Machine-learning estimates, not calculations

## P21/m ZrTe3(001) on Fd-3m YRh2(100)
estimated r²SCAN+rVV10 results
separation work: 1.7 J m⁻²